Machine-learning estimates, not calculations

{"formula": "TaIrTe₄(001) (Pmn2₁)/PaIr₃(110) (Pm-3m)", "xc": "ML-estimated r2SCAN+rVV10", "work of separation [J/m2]": 1.85}
{"formula": "Fm-3m LaBi(100) on I4/mmm MoSi2(001)", "xc": "ML-estimated r2SCAN+rVV10", "work of separation [J/m2]": 1.68}
{"formula": "P63/mmc Ru(10-11) on C2/c Al2Ge2O7(11-1)", "xc": "ML-estimated r2SCAN+rVV10", "remark": "this method failed a lab check: work of separation", "work of separation [J/m2]": 1.27}
{"formula": "Si(100) (Fd-3m)/CdP₂(110) (Pna2₁)", "xc": "ML-estimated r2SCAN+rVV10", "work of separation [J/m2]": 1.48}
{"formula": "ε-TaN-structured TaN(10−11) covered by Pb(001)", "xc": "ML-estimated r2SCAN+rVV10", "remark": "this method has passed no lab check, and failed one on pairs that react", "work of separation [J/m2]": 1.39}
{"formula": "Fd-3m ScNi2(100) on Pbam Y4C5(010)", "xc": "ML-estimated r2SCAN+rVV10", "work of separation [J/m2]": 3.3}
{"formula": "Ta₄N₅(100) (I4/m)/NbAs(101) (I4₁md)", "xc": "ML-estimated r2SCAN+rVV10", "work of separation [J/m2]": 2.26}
{"formula": "CsPbCl₃(100) (Pm-3m)/ZnAs(010) (Pbca)", "xc": "ML-estimated r2SCAN+rVV10", "work of separation [J/m2]": 0.43}
{"formula": "Pnma PdSi(101) on P-3m1 CaMg2Bi2(0001)", "xc": "ML-estimated r2SCAN+rVV10", "remark": "this method failed a lab check: work of separation", "work of separation [J/m2]": 1.52}
{"formula": "Nb₃Ge(100) (Pm-3n)/SrO(100) (Fm-3m)", "xc": "ML-estimated r2SCAN+rVV10", "remark": "this method failed a lab check: work of separation", "work of separation [J/m2]": 1.64}
{"formula": "Mg(0001) (P6₃/mmc)/RbLuO₂(10-14) (R-3m)", "xc": "ML-estimated r2SCAN+rVV10", "remark": "this method failed a lab check: work of separation", "work of separation [J/m2]": 0.42}
{"formula": "Pm-3m ThRh3(111) on Fm-3m MgO(100)", "xc": "ML-estimated r2SCAN+rVV10", "remark": "this method failed a lab check: work of separation", "work of separation [J/m2]": 1.07}
{"formula": "WC(10-10) (P-6m2)/Ca₄P₂O(001) (I4/mmm)", "xc": "ML-estimated r2SCAN+rVV10", "remark": "this method failed a lab check: work of separation", "work of separation [J/m2]": 1.22}
{"formula": "Pm-3n Nb3Ge(110) on Fm-3m Co(111)", "xc": "ML-estimated r2SCAN+rVV10", "work of separation [J/m2]": 3.92}
{"formula": "TaGe₂(0001) (P6₂22)/W₅Si₃(110) (I4/mcm)", "xc": "ML-estimated r2SCAN+rVV10", "work of separation [J/m2]": 3.91}
{"formula": "Ti₂AlN(0001) (P6₃/mmc)/PdSi(011) (Pnma)", "xc": "ML-estimated r2SCAN+rVV10", "work of separation [J/m2]": 3.93}